Approximate values: calculated results with some random noise added.

Turning to monoclinic MoO$_{2}$(10$\bar{1}$) on top of RuAs$_{2}$(010) (remark: this method failed a lab check: a barrier's change between two metals on one substrate), the approximate r²SCAN+rVV10 with HSE06 band edges Schottky barrier to the valence band amounts to about 1.17 eV.
According to approximate r²SCAN+rVV10 with HSE06 band edges, the Schottky barrier to the valence band for VH$_{2}$(110) on top of BaHfN$_{2}$(001) (remark: this method failed a lab check: a barrier's change between two metals on one substrate) equals about 1.8 eV.
With the approximate r²SCAN with HSE06 band edges functional, the Schottky barrier to the valence band for the LaSi$_{2}$/AlN(0001) contact (remark: this method failed its lab check) works out to 3.8 eV.
For the NbB/InAlP$_{2}$(001) contact (remark: this method failed its lab check), the Schottky barrier to the valence band at the approximate r²SCAN with HSE06 band edges level of theory is about 1.29 eV.
The predicted Schottky barrier to the valence band for the NbC/diamond(001) contact (remark: this method failed its lab check), using approximate r²SCAN with HSE06 band edges, is about 0.53 eV.
The approximate r²SCAN with HSE06 band edges result for the Schottky barrier to the valence band of the PdBi$_{2}$/β-Ga$_{2}$O$_{3}$(100) contact (remark: this method failed its lab check) is about 4.05 eV.
If approximate r²SCAN+rVV10 with HSE06 band edges is used for Ru(11$\bar{2}$0)/antimonene monolayer (remark: the sheet didn't stay whole; this method failed a lab check: a barrier's change between two contacts, against spectra), the resulting Schottky barrier to the valence band is about 0.73 eV.
With approximate r²SCAN with HSE06 band edges, the Schottky barrier to the valence band for NbCrN on InGaP2(110) (remark: this method failed its lab check) is 1.12 eV.
In this work, the Schottky barrier to the valence band for the OsO$_{2}$/c-BN(001) contact (remark: this method failed its lab check) at the approximate r²SCAN with HSE06 band edges level is 2.28 eV.
Property: Schottky barrier to the valence band; system: the Hf$_{2}$Pd/InAlAs$_{2}$(110) contact (remark: this method failed its lab check); approximate r²SCAN with HSE06 band edges value: about 1.1 eV.
Using approximate r²SCAN with HSE06 band edges, we find that the Schottky barrier to the valence band for the Nb$_{3}$Pb/4H-SiC(0001) contact (remark: this method failed its lab check) is 2.12 eV.
Q: What is the approximate r²SCAN+rVV10 with HSE06 band edges Schottky barrier to the valence band for Cr$_{3}$C$_{2}$(001) on top of cubic PbTiO$_{3}$(100) (remark: this method failed a lab check: a barrier's change between two metals on one substrate)? A: 2.41 eV.
The Schottky barrier to the valence band for Ti$_{2}$AlC(0001) on top of monoclinic HfZrO$_{4}$(001) [ferroelectric hafnia (100)] (remark: this method failed a lab check: a barrier's change between two metals on one substrate), according to approximate r²SCAN+rVV10 with HSE06 band edges, is 4.31 eV.
With approximate r²SCAN+rVV10 with HSE06 band edges, the Schottky barrier to the valence band for LuRh$_{2}$(110) on top of FeP$_{2}$(010) (remark: this method failed a lab check: a barrier's change between two metals on one substrate) is about 1.09 eV.
In the approximate r²SCAN with HSE06 band edges description of the PdBi$_{2}$/Si(110) contact (remark: this method failed its lab check), the Schottky barrier to the valence band is 0.12 eV.
Approximate r²SCAN with HSE06 band edges | the Pt$_{3}$Sn/H-terminated diamond(001) contact (remark: this method failed its lab check) | Schottky barrier to the valence band | about 0.44 eV
